| Crystal | Symmetry | Method | Electrical resistivity at 300 K [μΩ-cm] |
|---|---|---|---|
| zirconium niobium carbide (Zr$_2$NbC$_3$) | P6$_3$/mmc | ML-r2SCAN | 47 |
| Ti$_3$ZnSn$_3$ intermetallic | C2/m | ML-r2SCAN | 91 |